{"formula": "Ge1 O6 Si2 (010)", "sg": "P2₁/c", "case": "from the bulk band edges", "xc": "ML-r²SCAN", "ionisation energy [eV]": 9.3}
{"formula": "NaAgFe2S4", "sg": "Pc", "case": "(100) surface, from the bulk band edges", "xc": "ML-HSE", "ionisation energy [eV]": 6.6}
{"formula": "BaSr2Y6O12", "sg": "P-6", "case": "(10-10) surface, from the bulk band edges", "xc": "ML-HSE", "ionisation energy [eV]": 5.5}
{"formula": "B1 Li1 O2 (0001)", "sg": "P3₁21", "case": "from the bulk band edges", "xc": "ML-r²SCAN", "ionisation energy [eV]": 6.9}
{"formula": "Al2 O5 Si1 (010)", "sg": "Cc", "case": "from the bulk band edges", "xc": "ML-HSE", "ionisation energy [eV]": 9.1}
{"formula": "Ba2 Fe1 Nb1 O6 (0001)", "sg": "P3̄m1", "case": "from the bulk band edges", "xc": "ML-HSE", "ionisation energy [eV]": 4.9}
{"formula": "Ba1 Cd1 S2 (010)", "sg": "Cmcm", "case": "from the bulk band edges", "xc": "ML-HSE", "ionisation energy [eV]": 6.3}
{"formula": "Cu2 Se13 Si7 Sn1 (102̄)", "sg": "P2₁/c", "case": "from the bulk band edges", "xc": "ML-r²SCAN", "ionisation energy [eV]": 5.5}
{"formula": "F7 Li3 Mg1 Zn1 (010)", "sg": "P1̄", "case": "from the bulk band edges", "xc": "ML-HSE", "ionisation energy [eV]": 9.2}
{"formula": "Fe4 N1 O32 P7 Zn8 (010)", "sg": "P1", "case": "from the bulk band edges", "xc": "ML-r²SCAN+U+rVV10", "ionisation energy [eV]": 6.8}
{"formula": "S6 Sc1 Y3 (0001)", "sg": "P3", "case": "from the bulk band edges", "xc": "ML-HSE", "ionisation energy [eV]": 7.0}
{"formula": "Ba1 O3 Ti1 (110)", "sg": "C2/c", "case": "from the bulk band edges", "xc": "ML-HSE", "ionisation energy [eV]": 7.0}
{"formula": "Ba3 Se2 Si2 (103̄)", "sg": "P2₁/m", "case": "from the bulk band edges", "xc": "ML-r²SCAN", "ionisation energy [eV]": 3.2}
{"formula": "Br5 K3 Sr1 (110)", "sg": "Pm", "case": "from the bulk band edges", "xc": "ML-r²SCAN+rVV10", "ionisation energy [eV]": 6.4}
{"formula": "As2 Co1 Ni1 Sc1 Zr1 (112̄0)", "sg": "R3m", "case": "from the bulk band edges", "xc": "ML-HSE", "ionisation energy [eV]": 4.2}
{"formula": "I1 Na1 (110)", "sg": "Pm3̄m", "case": "from the bulk band edges", "xc": "ML-HSE", "ionisation energy [eV]": 6.1}
{"formula": "Al1 Cu1 Ge1 Te4 (132)", "sg": "I4̄", "case": "from the bulk band edges", "xc": "ML-r²SCAN", "ionisation energy [eV]": 5.1}
{"formula": "N2(SeO3)3", "sg": "P21/c", "case": "(10-1) surface, from the bulk band edges", "xc": "ML-HSE", "ionisation energy [eV]": 8.3}
{"formula": "Ca1 In2 P2 (202̄3)", "sg": "P6₃/mmc", "case": "from the bulk band edges", "xc": "ML-r²SCAN", "ionisation energy [eV]": 3.2}
{"formula": "Ba1 Er4 O17 Si5 (012)", "sg": "P2₁/m", "case": "from the bulk band edges", "xc": "ML-r²SCAN", "remark": "4f levels left out", "ionisation energy [eV]": 7.2}
{"formula": "Al1 Ba2 La1 Se5 (010)", "sg": "Cmc2₁", "case": "from the bulk band edges", "xc": "ML-HSE", "ionisation energy [eV]": 6.4}
{"formula": "CsRb3O2", "sg": "Pn-3m", "case": "(111) surface, from the bulk band edges", "xc": "ML-r²SCAN", "ionisation energy [eV]": 1.7}
{"formula": "As1 N2 Na1 (001)", "sg": "I4̄2d", "case": "from the bulk band edges", "xc": "ML-r²SCAN", "ionisation energy [eV]": 5.9}
{"formula": "La3 Sb1 Se4 Sr1 (001)", "sg": "C2/c", "case": "from the bulk band edges", "xc": "ML-r²SCAN", "ionisation energy [eV]": 4.2}